Estimates for ideal, clean interfaces

ML-estimated r2SCAN+rVV10 gives cubic V3Ge (100) deposited on hexagonal Mg (0001) an ideal work of separation of 1.98 J m⁻². ML-estimated r2SCAN+rVV10 gives tetragonal CdZnTe2 (100) [zincblende (110)] deposited on cubic LuNiSb (110) an ideal work of separation of 1.68 J m⁻². ML-estimated r2SCAN+rVV10 gives P4/mmm TiAl(001) on P63/mcm Sc5Ge3(0001) an ideal work of separation of 3.12 J m⁻². ML-estimated r2SCAN+rVV10 gives I41/amd Sn(100) on I-42d ZnSnAs2(101) (remark: this method failed a lab check: work of separation) an ideal work of separation of 0.65 J m⁻². ML-estimated r2SCAN+rVV10 gives rhombohedral CrCl3 (0001) deposited on hexagonal K3Sb (0001) an ideal work of separation of 0.31 J m⁻². ML-estimated r2SCAN+rVV10 predicts that tetragonal Nb5Si3 (110) deposited on hexagonal TiSe (10-10) has an ideal work of separation of 2.1 J m⁻². ML-estimated r2SCAN+rVV10 predicts that I4/m Zr5Te4(110) on C2/c LuNbO4(110) (remark: this method failed a lab check: work of separation) has an ideal work of separation of 0.84 J m⁻². ML-estimated r2SCAN+rVV10 predicts that monoclinic Zn2V2O7 (110) deposited on rhombohedral B6P (10-11) has an ideal work of separation of 2.69 J m⁻². ML-estimated r2SCAN+rVV10 gives Pm-3m YZn(110) on P4/mbm Hf3Si2(100) an ideal work of separation of 2.67 J m⁻². ML-estimated r2SCAN+rVV10 gives a Rh (111) coating on β-YF3-type YF3 (001) (remark: this method failed a lab check: a work of adhesion's change between two substrates) an ideal work of separation of 0.78 J m⁻². ML-estimated r2SCAN+rVV10 gives tetragonal CoSn2 (101) deposited on monoclinic TiO (20-1) an ideal work of separation of 1.79 J m⁻². ML-estimated r2SCAN+rVV10 gives a CuPd (110) coating on B-terminated aluminium diboride-type HfB2 (0001) (remark: this method has passed no lab check, and failed one on pairs that react) an ideal work of separation of 4.11 J m⁻². ML-estimated r2SCAN+rVV10 gives cubic LaPb3 (100) deposited on bcc K (100) an ideal work of separation of 0.74 J m⁻². ML-estimated r2SCAN+rVV10 gives R-3 CaSnO3(0001) on Fdd2 PtF4(100) an ideal work of separation of 1.13 J m⁻². ML-estimated r2SCAN+rVV10 predicts that Rh(111) on TaSi2(10−11) (C40 structure) (remark: this method has passed no lab check, and failed one on pairs that react) has an ideal work of separation of 4.75 J m⁻². ML-estimated r2SCAN+rVV10 gives Pnnm Pd2B(110) on P-3m1 HfS2(0001) (remark: this method failed a lab check: work of separation) an ideal work of separation of 0.91 J m⁻².